Estimated by a model fitted to DFT

MgO, nitrogen incorporated on the oxygen sublattice next to interstitial lithium (N_O–Liᵢ); ML-predicted DFT-HSE06 (remark: shallow levels aren't counted); (4+/2+) CTL above the VBM: 0.06 eV
4H-SiC (space group P63mc), Cl on C's site next to interstitial vanadium (V, which isn't a vacancy); estimated DFT-HSE06 (remark: shallow levels aren't counted); (3+/2+) CTL above the VBM: 0.96 eV